Surrogate-model predictions

crystal & case & method & remark & +1/0 thermodynamic level (from VBM) [eV] \\
\hline
hafnon, HfSiO4 & H interstitial adjacent to a single Y atom replacing Si & ML-predicted HSE06 & shallow levels aren't counted & 0.78 \\